Machine-learned estimates follow: all values approximate what the named method would give, and none is a calculation or measurement. Some random noise has been added.

Result for the Li interstitial at the interface of Mo3Si (A15) on Ge(001) (remark: an idealized interface), estimated r2SCAN level, solute segregation energy (energy with the dopant at its preferred interface site less that with it in the semiconductor): -0.8 eV.
Next is AuCu (relaxed from COD 9004223) on Ge(001) with a single S interstitial at the interface (remark: an idealized interface), where estimated r2SCAN puts the best-site segregation energy at -1.8 eV.
Question: For the Ag(001)/wurtzite-type ZnO(10-10) interface after the addition of 0.17 ML of Mn (remark: this method failed a lab check: a work of adhesion's change between two substrates), what is the relaxed interfacial work of separation in estimated r2SCAN+rVV10? Answer: 1.6 J/m².
The predicted relaxed film-substrate work of separation for an interface holding 0.81 ML of F between Cr(110) and ZnO(10-10) (wurtzite structure) (remark: not checked against measurements), using estimated r2SCAN, is 0.27 J/m².
For the defect binding energy (pair and separate parts all uncharged, positive means bound) of CeO2 (Fm-3m) containing the Pd-on-Ce substitution and Na on the Ce sublattice as nearest neighbours, estimated HSE06 yields about -0.23 eV.
The estimated HSE06 number for the pair stabilization energy (energy saved by combining two neutral defects into a neutral complex) of the Sc_i defect and the Mn_i defect on neighbouring sites in hexagonal La2O3 is 0.9 eV.
What does estimated r2SCAN give for the best-site segregation energy of one Co atom in an interstitial position located at the SiGe(001)/Os (hcp) boundary (remark: an idealized interface)? -2.4 eV.
Density functional theory with estimated r2SCAN puts the work of separation for LaScO3(100) (orthorhombic perovskite structure) covered first with H at a coverage of 0.14 ML and then with Zn(0001) (remark: not checked against measurements) at 0.7 J/m2.
If estimated r2SCAN is used for one Mn atom in an interstitial position sitting between the W film and the Si(110) surface (remark: an idealized interface), the resulting minimum segregation energy (interface minus semiconductor interior, at the most favourable site) is about -1.7 eV.
